ML-r²SCAN+rVV10 predicts that the (Li_Zn + Zn_Li) defect complex in Li2ZnSiTe4 (I-42m, tetragonal) (charge: 0) has a swap energy ΔE_swap for two nearby atoms of 0.3 eV.
ML-r²SCAN+rVV10 predicts that P4/mmm TaRu(101) on I41/a BaMoO4(001) (remark: this method failed a lab check) has a work of separation of 1.8 J/m².
ML-r²SCAN+rVV10 predicts that the 1T-TaS2–1L-WSi2N4 interface has a Wad (unrelaxed) of 0.3 J/m².
ML-RPBE predicts that a (331)-oriented surface of Heusler YPd2Sn has a DFT-RPBE adsorption energy E_ads of N of -0.2 eV.